Estimates, from a fitted model

It is well established that the ML-estimated thermal conductivity of Ru0.53Pt0.47O2 is 30 W m⁻¹ K⁻¹. Short answer: ML-estimated thermal conductivity κ of Sm2Hf2O7 pyrochlore is 1.8 W/mK.